Estimates from a network trained on simulations.

Formula; Theory; Remark; Threshold-voltage change (ΔVTH) [V]
amorphous SiO2/HfO2 with an oxide layer of 75% Eu and 25% Mg; ML-DFT (r2SCAN); "a learned potential made the glass; this method failed a lab check; the HfO2 is largely crystalline"; -0.402